Surrogate-model predictions

Within ML-predicted DFT-HSE06, the Ag_Si-H_i complex in alpha-quartz O2Si is found to have a binding energy of the complex (Ag_Si^{3-} + H_i^{-} -> (Ag_Si–H_i)^{4-}, positive means attraction) of -1.21 eV.
Within ML-estimated DFT-HSE06, the Zr_Ga-Co_i complex in GaN is found to have a binding energy of the complex (Zr_Ga^{+} + Co_i^{+} -> (Zr_Ga–Co_i)^{2+}, positive means attraction) of -0.33 eV.
Within ML-DFT-HSE06, Lu on Hf's site next to Sn on Hf's site in monoclinic HfO2 (P21/c) is found to have a binding energy of the complex (neutral defects, positive means attraction) of 0.15 eV.
The Mo_Zn-Te_Se complex in SeZn was studied in estimated DFT-HSE06, where its binding energy of the complex (Mo_Zn^{-} + Te_Se^{0} -> (Mo_Zn–Te_Se)^{-}, positive means attraction) equals 0.34 eV.
The complex formed by substitutional Ga on the O site and an interstitial vanadium atom in cubic In2O3 was studied in ML-predicted DFT-HSE06, where its binding energy of the complex (Ga_O^{0} + vanadium_i^{2+} -> (Ga_O–vanadium_i)^{2+}, positive means attraction) equals 1.89 eV.
The Ru_Ge-Na_i complex in Ge was studied in ML-estimated DFT-HSE06, where its binding energy of the complex (Fermi level at the valence band maximum, positive means attraction) equals -0.34 eV.
Within ML-predicted DFT-HSE06, the Ga_Si-O_i complex in β-N4Si3 is found to have a binding energy of the complex (Ga_Si^{-} + O_i^{2-} -> (Ga_Si–O_i)^{3-}, positive means attraction) of -0.96 eV.
The F_S-F_S complex in zinc-blende SZn (F-43m, No. 216) was studied in ML-estimated DFT-HSE06, where its binding energy of the complex (Fermi level at the valence band maximum, positive means attraction) equals -0.03 eV.
Within surrogate DFT-HSE06, La on Si's site next to interstitial O in diamond cubic Si (Fd-3m) is found to have a binding energy of the complex (La_Si^{0} + O_i^{0} -> (La_Si–O_i)^{0}, positive means attraction) of 0.65 eV.
The H_i-Zr_i complex in monoclinic O2Zr (P21/c, No. 14) was studied in estimated DFT-HSE06, where its binding energy of the complex (H_i^{-} + Zr_i^{0} -> (H_i–Zr_i)^{-}, positive means attraction) equals 0.8 eV.
Within estimated DFT-HSE06, the Cl_S-Cu_W complex in 2H-S2W (P63/mmc, No. 194) is found to have a binding energy of the complex (Fermi level at the conduction band minimum, positive means attraction) of 1.66 eV.
Within ML-DFT-HSE06, the Ba_Cu-Ge_Cu complex in cuprite Cu2O is found to have a binding energy of the complex (Fermi level at the conduction band minimum, positive means attraction) of 0.67 eV.
Within ML-estimated DFT-HSE06, Mn on Ga's site next to Ta on In's site in InGaZnO4 (P2/m) (an ordered alloy) is found to have a binding energy of the complex (neutral defects, positive means attraction) of 0.16 eV.
Within ML-predicted DFT-HSE06, N on As's site next to Zr on Ga's site in CuAu-I ordered InGaAs2 (P-4m2) (an ordered alloy) is found to have a binding energy of the complex (neutral defects, positive means attraction) of 0.31 eV.
The Ge_Hf-K_i complex in ordered Hf0.5Zr0.5O2 (Pc, No. 7) (ordered alloy phase) was studied in ML-estimated DFT-HSE06, where its binding energy of the complex (Ge_Hf^{0} + K_i^{+} -> (Ge_Hf–K_i)^{+}, positive means attraction) equals 0.56 eV.
Within ML-estimated DFT-HSE06, the Mg_Si-Li_i complex in 4H-CSi (P63mc, No. 186) is found to have a binding energy of the complex (neutral defects, positive means attraction) of 3.62 eV.